formula & method & VBO (film − the substrate) [eV] \\
\hline
P4mm PbTiO3(100) on P213 RuSi(100) & ML-r2SCAN+rVV10 with HSE06 band edges & -1.9 \\
tetragonal HfO₂(001) on RbN₃(112), fit 3 & ML-r2SCAN+rVV10 with HSE06 band edges & -1.2 \\
AlInN₂(110) [wurtzite (10-10)] on c-BN(110) & ML-r2SCAN+rVV10 with HSE06 band edges & 0.1 \\
Fm-3m NaH(100) on Fm-3m PbF2(110) & ML-r2SCAN+rVV10 with HSE06 band edges & 1.8 \\
Tl₂BeF₄(001) on ZnO(101̄0) & ML-r2SCAN+rVV10 with HSE06 band edges & -0.7 \\
LiF(100) on SnTe(100) & ML-r2SCAN+rVV10 with HSE06 band edges & -5.4 \\
CaSe(100) on ZnAl₂O₄(100) & ML-r2SCAN+rVV10 with HSE06 band edges & 2.6 \\
Tl₂PtCl₆(111) on SrF₂(111) & ML-r2SCAN+rVV10 with HSE06 band edges & 2.1 \\